Machine-learning estimates, not calculations

crystal, functional, remark, work of separation [J/m²]
Im-3m K(111) on Pm-3n Nb3Sn(100), estimated r2SCAN+rVV10, -, 1.04
cubic YPt3(110)/tetragonal Ti5Se4(100) junction, estimated r2SCAN+rVV10, -, 2.54
tetragonal Hf3Ge2(100)/rhombohedral BaTiF6(01-12) junction, estimated r2SCAN+rVV10, this method failed a lab check: work of separation, 1.37
CsCl-type TbZn(100)/ferroelectric orthorhombic HfO2(100) junction, estimated r2SCAN+rVV10, this method failed a lab check: work of separation, 2.69